Approximate values from a learned model for known or invented materials

Within ML-r2SCAN+rVV10, I41/amd Sn (110) deposited on P42/mnm ZnF2 (100), fit 3 (remark: this method failed a lab check) is found to have a work of separation of 0.4 J/m².

Within ML-r2SCAN meta-GGA, Ba3Cu14Si2Sb6Rh6 in P4/nmm, No. 129 is found to have a predicted band gap of 0.0 eV.

the Fm-3m ScN (100)/P21/c TaON (100) heterointerface, fit 2 was studied in ML-r2SCAN+rVV10 with HSE06 band edges, where its valence offset (film less substrate) equals 2.5 eV.

Within ML-r2SCAN+rVV10, amorphous Hf95Al5 oxide (remark: a learned potential made the glass) is found to have a Young's modulus of 153 GPa.

Cu2ZnSnSe2S2 in Fmm2, No. 42 was studied in ML-r2SCAN meta-GGA, where its static dielectric constant equals 14.

Within ML-HSE06, on the structure from r2SCAN, Ca4CrBi2RhO12 in I-4, No. 82 is found to have an electronic permittivity in HSE06 of 7.1.

Sr3MnO5 in I4/mcm, No. 140 was studied in ML-r2SCAN+U+rVV10 and HSE06, where its electronic permittivity equals 3.8.

Within ML-HSE06 hybrid DFT, La5Si3Ag4Pd18Rh3 in P4mm, No. 99 is found to have a predicted band gap of 0.0 eV.

Li4Sc3Zr7Ru8Cu3Sn6Sb4 in Pm, No. 6 was studied in ML-r2SCAN meta-GGA, where its formation energy equals -0.6 eV per atom.

Within ML-r2SCAN+rVV10, amorphous Si50P31Al19 oxide (remark: a learned potential made the glass) is found to have a density of 2.3 g/cm³.

Within ML-r2SCAN with HSE06's shift, a-Hf17Si12.4Al5Zr4.3O34.3N27 (remark: a learned potential made the glass; this method failed a lab check) is found to have a predicted Tauc gap of 3.7 eV.

Y7Al8GaGe8S32 in I-4, No. 82 was studied in ML-r2SCAN meta-GGA (remark: without LO-TO splitting), where its highest zone-center phonon equals 471 cm⁻¹.

Ba3PbLu2Bi2O12 in P-4m2, No. 115 was studied in ML-r2SCAN meta-GGA (remark: without LO-TO splitting), where its highest zone-center phonon equals 664 cm⁻¹.

Within ML-r2SCAN+rVV10 with HSE06 band edges, Fm-3m Pb (100) deposited on Cmc21 Bi2GeO5 (100) (remark: this method failed a lab check) is found to have an electron barrier of 0.3 eV.

lead scandium antimonate (Pb2ScSbO6) in R-3, No. 148 was studied in ML-HSE06 hybrid DFT, where its formation energy equals -1.9 eV per atom.

the junction between LaScO3 and Ba0.5Ca0.5Zr0.25Hf0.75O3, coherently strained to (001)-oriented SrTiO3 was studied in an ML model of a dielectric-dependent hybrid + SOC (remark: this method failed a lab check), where its electron barrier from the first layer into the second equals -1.0 eV.

Within ML-r2SCAN with HSE06 band edges, Cl on O's site in SrHf4(PO4)6 in R-3 (remark: further charges may be stable) is found to have a transition level above valence band (+1/0) of 4.6 eV.

Al incorporated on the Si sublattice (AlSi) in silicon nitride (Si3N4) in P63/m, No. 176 was studied in ML-PBE0 (remark: further charges may be stable), where its transition level above valence band (0/-1) equals 0.8 eV.

a-La33Sr8.8O58.2 was studied in ML-r2SCAN with HSE06's shift (remark: a learned potential made the glass; this method failed a lab check), where its predicted Tauc gap equals 4.7 eV.

Within ML-r2SCAN meta-GGA, Ca2Rh in I4/mmm, No. 139 is found to have a phonon-limited resistivity at 300 K of 14 μΩ cm.

Within ML-r2SCAN meta-GGA, CaY2O4 in Pnma (at 300 K) is found to have an isotopically pure lattice thermal conductivity of 2.9 W/(m K).

Within ML-PBE0, Al2SnO5 in Cmcm, No. 63 (remark: without LO-TO splitting) is found to have a highest zone-center phonon of 879 cm⁻¹.

Within ML-r2SCAN meta-GGA, crystalline Lu on a-ZrO2 (remark: a learned potential made the glass; this method failed a lab check) is found to have an effective work function of 3.5 eV.

Within ML-HSE06 hybrid DFT, the (110) surface of Ba2TlVO6 in Fm-3m (from the bulk band edges) is found to have an ionization energy of 6.7 eV.

a-Al19Ti7.7Zr7.7Hf2.2O63.5 was studied in ML-r2SCAN meta-GGA (remark: a learned potential made the glass), where its static dielectric constant equals 16.

Na2MgSbBr in P4/nmm, No. 129 was studied in ML-r2SCAN meta-GGA, where its static dielectric constant equals 13.

IrWSe2F7 in P-1, No. 2 was studied in ML-r2SCAN+rVV10, where its electron effective mass equals 5 electron masses.

Within ML-r2SCAN+rVV10, NdPSe in Pnma, No. 62 is found to have a static dielectric constant of 18.

Within ML-RPBE, the (100) surface of Zr5Ti3N9 in Pmmn is found to have an adsorption energy of O by RPBE of -0.8 eV.

Within ML-RPBE, Eu3Gd3In14Ir13 (11-20) in P3m1, No. 156 is found to have an adsorption energy of H by RPBE of -0.7 eV.

Within ML-r2SCAN+rVV10, CsGdZnTe3 in Cmcm, No. 63 (remark: without LO-TO splitting) is found to have a highest zone-center phonon of 185 cm⁻¹.

Within ML-r2SCAN+rVV10, a-GeTeS (atomic ratio Ge:Te:S = 26:59:15) (remark: a learned potential made the glass) is found to have a density of 5.0 g/cm³.